ML-HSE06+SOC predicts that the interface of Ga0.4375In0.5625As with CdSe0.875S0.125, coherently strained to (110)-oriented GaSb (remark: this method failed a lab check) has an electron barrier from the first layer into the second of 0.38 eV.
ML-HSE06+SOC gives the interface of Ga0.125In0.875As with InP0.5As0.5, coherently strained to (001)-oriented In0.05Ga0.95As (remark: this method failed a lab check) an electron barrier from the first layer into the second of 0.22 eV.
ML-HSE06+SOC predicts that the interface of GaSb0.5625As0.4375 with Ga0.375In0.625As, coherently strained to (001)-oriented In0.375Al0.625As (remark: this method failed a lab check) has an electron barrier from the first layer into the second of -0.62 eV.
ML-HSE06+SOC predicts that the interface of GaSb0.5As0.5 with GaSb0.5P0.5, coherently strained to (001)-oriented GaAs (remark: this method failed a lab check) has an electron barrier from the first layer into the second of 0.14 eV.